Output of a DFT surrogate for materials that may not exist (not calculations)

Task: estimate the ML-r2SCAN meta-GGA result for the calcium iridium tin boride Ca<sub>2</sub>Ir<sub>4</sub>SnB<sub>3</sub> (#115).
Answer: C<sub>12</sub> 131 GPa

Task: estimate the ML-r2SCAN meta-GGA result for the Cr-Ni-Ga compound CrNi<sub>2</sub>Ga<sub>2</sub> (#63).
Answer: C<sub>12</sub> 116 GPa

Task: estimate the ML-r2SCAN meta-GGA result for the Y-Cu-Au compound YCuAu (#187).
Answer: C<sub>12</sub> 109 GPa

Task: estimate the ML-r2SCAN meta-GGA result for Sr3NiNb2O9 (P-3c1).
Answer: C<sub>12</sub> 103 GPa

Task: estimate the ML-r2SCAN meta-GGA result for the calcium silver antimonide CaAgSb (#189).
Answer: C<sub>12</sub> 35 GPa

Task: estimate the ML-r2SCAN meta-GGA result for the Zr-Ti-In-Fe compound Zr<sub>37</sub>Ti<sub>2</sub>In<sub>9</sub>Fe<sub>4</sub> (#99).
Answer: C<sub>12</sub> 72 GPa

Task: estimate the ML-r2SCAN meta-GGA result for the zinc indium aluminum nitride Zn<sub>3</sub>InAlN<sub>4</sub> (#14).
Answer: C<sub>12</sub> 109 GPa

Task: estimate the ML-r2SCAN meta-GGA result for Pt2GaAl (Ama2).
Answer: C<sub>12</sub> 142 GPa

Task: estimate the ML-r2SCAN meta-GGA result for the Mg-Sc-Zn-Ni compound Mg<sub>3</sub>Sc<sub>8</sub>Zn<sub>6</sub>Ni<sub>3</sub> (#139).
Answer: C<sub>12</sub> 48 GPa

Task: estimate the ML-r²SCAN+U and HSE06 result for the manganese iron cobalt oxide MnFe<sub>4</sub>Co<sub>3</sub>O<sub>11</sub> (#216).
Answer: C<sub>12</sub> 149 GPa

Task: estimate the ML-r2SCAN meta-GGA result for BaCu2In (R-3m).
Answer: C<sub>12</sub> 42 GPa

Task: estimate the ML-r²SCAN+U result for the zinc iron aluminum oxide ZnFeAl<sub>4</sub>O<sub>8</sub> (#216).
Answer: C<sub>12</sub> 159 GPa